{"formula": "amorphous Y51Hf49 oxide", "xc": "ML-r2SCAN with HSE06's shift", "remark": "a learned potential made the glass; this method failed a lab check", "estimated optical gap E_opt from Tauc extrapolation [eV]": 5.49}
{"formula": "amorphous Zn46Ta36Nb18 oxide", "xc": "ML-r2SCAN with HSE06's shift", "remark": "a learned potential made the glass; this method failed a lab check", "estimated optical gap E_opt from Tauc extrapolation [eV]": 4.40}
{"formula": "amorphous Zr82Nb13Al5 oxide", "xc": "ML-r2SCAN with HSE06's shift", "remark": "a learned potential made the glass; this method failed a lab check", "estimated optical gap E_opt from Tauc extrapolation [eV]": 4.55}
{"formula": "amorphous Te81P19 oxide", "xc": "ML-r2SCAN with HSE06's shift", "remark": "a learned potential made the glass; this method failed a lab check", "estimated optical gap E_opt from Tauc extrapolation [eV]": 3.60}
{"formula": "33Y2O3-29.2Ga2O3-26.4Ta2O5-11.3TeO2 glass (mol%)", "xc": "ML-r2SCAN with HSE06's shift", "remark": "a learned potential made the glass; this method failed a lab check", "estimated optical gap E_opt from Tauc extrapolation [eV]": 4.73}
{"formula": "64Al2O3-16.2P2O5-19.8SiO2 glass (mol%)", "xc": "ML-r2SCAN with HSE06's shift", "remark": "a learned potential made the glass; this method failed a lab check", "estimated optical gap E_opt from Tauc extrapolation [eV]": 6.29}
{"formula": "amorphous Mo65Nb26Si9 oxide", "xc": "ML-r2SCAN with HSE06's shift", "remark": "a learned potential made the glass; this method failed a lab check", "estimated optical gap E_opt from Tauc extrapolation [eV]": 3.97}
{"formula": "Bi0.59Si0.22Y0.16B0.03O1.273N0.225 glass", "xc": "ML-r2SCAN with HSE06's shift", "remark": "a learned potential made the glass; this method failed a lab check", "estimated optical gap E_opt from Tauc extrapolation [eV]": 3.15}
{"formula": "44.8La2O3-40ZrO2-15.2In2O3 glass (mol%)", "xc": "ML-r2SCAN with HSE06's shift", "remark": "a learned potential made the glass; this method failed a lab check", "estimated optical gap E_opt from Tauc extrapolation [eV]": 4.68}
{"formula": "amorphous B67Al33 oxynitride with 26% N", "xc": "ML-r2SCAN with HSE06's shift", "remark": "a learned potential made the glass; this method failed a lab check", "estimated optical gap E_opt from Tauc extrapolation [eV]": 5.47}
{"formula": "Sb25As4Se71 glass", "xc": "ML-r2SCAN with HSE06's shift", "remark": "a learned potential made the glass; this method failed a lab check", "estimated optical gap E_opt from Tauc extrapolation [eV]": 1.23}
{"formula": "51Al2O3-29Nb2O5-20Ta2O5 glass (mol%)", "xc": "ML-r2SCAN with HSE06's shift", "remark": "a learned potential made the glass; this method failed a lab check", "estimated optical gap E_opt from Tauc extrapolation [eV]": 4.44}